Estimated by a model fitted to DFT

At the estimated r2SCAN+rVV10 level, P21/m HfSe3(001) on C2/c ZnSiO3(100) shows a work per unit area to separate the interface into two free surfaces of 0.41 J/m2.
At the estimated r2SCAN+rVV10 level, Pm-3m TbMg(110) on Im-3m K(110) shows a work per unit area to separate the interface into two free surfaces of 0.57 J/m2.